Estimates for ideal, clean interfaces

Q: What does ML-estimated r2SCAN+rVV10 give for the C49 HfGe₂(001)/cubic TiC(100) interface?
A: The work of separation (WoS) is 2.27 J/m2.

Task: estimate the ML-estimated r2SCAN+rVV10 result for the cubic Laves phase ScNi₂(111)/tetragonal Hf₂Ge(101) interface.
Answer: work of separation (WoS) 3.79 J/m2

Q: What does ML-estimated r2SCAN+rVV10 give for the face-centered cubic Ac(111)/cubic Cu₃Au(111) interface?
A: The work of separation (WoS) is 2.58 J/m2.

Task: estimate the ML-estimated r2SCAN+rVV10 result for Cmmm Ta5B6(010) on I-42m V3S(110).
Answer: work of separation (WoS) 4.8 J/m2

Task: estimate the ML-estimated r2SCAN+rVV10 result for the hexagonal Zn(0001)/rhombohedral NaRhO₂(0001) interface (remark: this method failed a lab check: work of separation).
Answer: work of separation (WoS) 0.74 J/m2

Q: What does ML-estimated r2SCAN+rVV10 give for the orthorhombic Ni₃B(010)/hexagonal AlB₂(101̄1) interface?
A: The work of separation (WoS) is 4.84 J/m2.

Task: estimate the ML-estimated r2SCAN+rVV10 result for the cubic LaRu₂(110)/tetragonal PbTiO₃(100) interface (remark: this method failed a lab check: work of separation).
Answer: work of separation (WoS) 2.16 J/m2

Task: estimate the ML-estimated r2SCAN+rVV10 result for Pm-3m NbO(100) on Fm-3m Co(111).
Answer: work of separation (WoS) 4.44 J/m2

Q: What does ML-estimated r2SCAN+rVV10 give for Fm-3m Na2Se(111) on Fm-3m K2Se(111)?
A: The work of separation (WoS) is 0.27 J/m2.

Task: estimate the ML-estimated r2SCAN+rVV10 result for the cubic Fe(110)/L21 Co₂MnGe(100) interface.
Answer: work of separation (WoS) 5.09 J/m2

Q: What does ML-estimated r2SCAN+rVV10 give for the cubic Ti₂C(100)/cubic HoTe(100) interface?
A: The work of separation (WoS) is 1.75 J/m2.